# ML estimates for known or invented materials

ML-hybrid DFT (HSE06) gives Sr2BaOsO6 in P-1 a predicted band gap of 1.3 eV.